Estimated by a model fitted to DFT

| crystal | theory | remark | ideal work of separation [J/m2] |
|---|---|---|---|
| cubic BaMoO3 (100) on tetragonal LaCuOSe (102) | ML-estimated r2SCAN+rVV10 | this method failed a lab check: work of separation | 1.5 |
| cubic KMgF3 (110) on cubic MgAl2O4 (110) | ML-estimated r2SCAN+rVV10 | - | 2.1 |
| CsCl-type NdZn (110) on tetragonal TiGa3 (112) | ML-estimated r2SCAN+rVV10 | - | 2.4 |
| Ag (001)/molybdite-structured MoO3 (100) interface | ML-estimated r2SCAN+rVV10 | this method failed a lab check: a work of adhesion's change between two substrates | 0.9 |
| hexagonal V2AlC (10-10) on cubic RbI (110) | ML-estimated r2SCAN+rVV10 | this method failed a lab check: work of separation | 0.3 |
| monoclinic HfTe3 (001) on orthorhombic Ba2PdF6 (100) | ML-estimated r2SCAN+rVV10 | this method failed a lab check: work of separation | 0.1 |
| δ-Ni2Si (100) on trigonal Tm2O2S (01-11) | ML-estimated r2SCAN+rVV10 | this method failed a lab check: work of separation | 1.8 |
| fcc Al (111) on palmierite-type Ba3P2O8 (0001) | ML-estimated r2SCAN+rVV10 | this method failed a lab check: work of separation | 0.3 |
| fcc Au (111) on rock-salt HgPo (110) | ML-estimated r2SCAN+rVV10 | - | 1.4 |
| hexagonal C (0001) on cubic CaSe (100) | ML-estimated r2SCAN+rVV10 | this method failed a lab check: work of separation | 0.2 |
| bcc Li (110) on tetragonal Sr2TiO4 (110) | ML-estimated r2SCAN+rVV10 | this method failed a lab check: work of separation | 1.1 |
| CsCl-type TbZn (100) on cubic GaAs (110) | ML-estimated r2SCAN+rVV10 | this method failed a lab check: work of separation | 2.2 |
| Ba(110) on Sn-ended SrSnO3(010) (orthorhombic perovskite structure) | ML-estimated r2SCAN+rVV10 | this method failed a lab check: a work of adhesion's change between two substrates | 2.8 |
| P6/mmm YSi2(10-10) on Pnma NiGe(001) | ML-estimated r2SCAN+rVV10 | - | 2.4 |
| Im-3m Li(111) on Fm-3m Ir(111) | ML-estimated r2SCAN+rVV10 | - | 3.3 |
| Na (110)/B-type pentoxide-structured Nb2O5 (110) interface | ML-estimated r2SCAN+rVV10 | this method failed a lab check: a work of adhesion's change between two substrates | 1.4 |
| rhombohedral PtTe (0001) on tetragonal Zr2Ni (110) | ML-estimated r2SCAN+rVV10 | - | 2.4 |
| rhombohedral NaYS2 (0001) on tetragonal Tb2O2Te (101) | ML-estimated r2SCAN+rVV10 | - | 1.2 |
| W(110) on Mo2N(100) (anti-anatase structure) | ML-estimated r2SCAN+rVV10 | this method has passed no lab check, and failed one on pairs that react | 4.5 |
| cubic Ir (110) on delafossite CuCrO2 (1-102) | ML-estimated r2SCAN+rVV10 | this method failed a lab check: work of separation | 2.2 |
| cubic LaSn3 (110) on tetragonal AgInSe2 (110) | ML-estimated r2SCAN+rVV10 | this method failed a lab check: work of separation | 1 |
| hexagonal Ti (0001) on tetragonal SnO (001) | ML-estimated r2SCAN+rVV10 | this method failed a lab check: work of separation | 1.5 |
| V(110) on CaTiO3(100) (orthorhombic perovskite structure) | ML-estimated r2SCAN+rVV10 | this method failed a lab check: a work of adhesion's change between two substrates | 2.5 |
| cubic ScSb (100) on L12 Ni3Si (111) | ML-estimated r2SCAN+rVV10 | - | 2.3 |
| Fm-3m ThN(100) on P21/m Ir4Si5(001) | ML-estimated r2SCAN+rVV10 | - | 2.7 |
| hexagonal Pm (0001) on hexagonal ZrB2 (0001) | ML-estimated r2SCAN+rVV10 | - | 3.9 |
| P63/mmc Ti3Al(20-21) on Im-3m Nb(110) | ML-estimated r2SCAN+rVV10 | - | 4 |
| cubic MgPd (100) on cubic TbHg (110) | ML-estimated r2SCAN+rVV10 | - | 2.8 |
| fcc Cu (111) on cubic BaF2 (110) | ML-estimated r2SCAN+rVV10 | this method failed a lab check: work of separation | 0.4 |
| rhombohedral Pt3Te4 (0001) on spinel ZnAl2S4 (110) | ML-estimated r2SCAN+rVV10 | this method failed a lab check: work of separation | 0.3 |
| cubic Mo3Si (111) on cubic Tl2PtCl6 (111) | ML-estimated r2SCAN+rVV10 | this method failed a lab check: work of separation | 2.1 |
| hexagonal Ta4AlC3 (0001) on tetragonal Sn (100) | ML-estimated r2SCAN+rVV10 | - | 3 |